# ML estimates for real and hypothetical materials (not simulated directly)

Calculations on Cr(110) on delafossite-structured PtCoO2(11−20) with ML-r2SCAN+rVV10 (remark: this method failed a lab check) yield a work of separation (WoS) of 3.8 J m⁻².